Output of a DFT surrogate for materials that may not exist:

the LaPd₅–ZnS(001) interface was studied in ML-r2SCAN with HSE06 band edges (remark: this method failed a lab check), where its φBn equals 1.2 eV.
the ScH₂–ZnO(0001) interface was studied in ML-r2SCAN with HSE06 band edges (remark: this method failed a lab check), where its φBn equals -0.4 eV.
Within ML-r2SCAN with HSE06 band edges, the WSi₂–ZnTe(110) interface (remark: this method failed a lab check) is found to have a φBn of 1.2 eV.
Within ML-r2SCAN with HSE06 band edges, the PdCu₃–GaP(100) interface (remark: this method failed a lab check) is found to have a φBn of 1.3 eV.
Within ML-r2SCAN with HSE06 band edges, the Hf₅Ge₃–ZnO(10-10) interface (remark: this method failed a lab check) is found to have a φBn of -0.3 eV.
the Sc₃RuC₄–InAlP₂(110) interface was studied in ML-r2SCAN with HSE06 band edges (remark: this method failed a lab check), where its φBn equals 0.9 eV.
the Pt₅Ga₃–InGaP₂(001) interface was studied in ML-r2SCAN with HSE06 band edges (remark: this method failed a lab check), where its φBn equals 0.9 eV.
the Ti₃AlC₂–CdTe(110) interface was studied in ML-r2SCAN with HSE06 band edges (remark: this method failed a lab check), where its φBn equals 0.0 eV.
the YIr₂–β-Ga₂O₃(001) interface was studied in ML-r2SCAN with HSE06 band edges (remark: this method failed a lab check), where its φBn equals 0.2 eV.
Within ML-r2SCAN with HSE06 band edges, the ErAu₂–AlP(001) interface (remark: this method failed a lab check; 4f levels left out) is found to have a φBn of 0.4 eV.
Within ML-r2SCAN with HSE06 band edges, the Ru₂Si–ZnO(0001) interface (remark: this method failed a lab check) is found to have a φBn of -0.5 eV.
Within ML-r2SCAN with HSE06 band edges, the Zr₃Co–Si(110) interface (remark: this method failed a lab check) is found to have a φBn of 0.3 eV.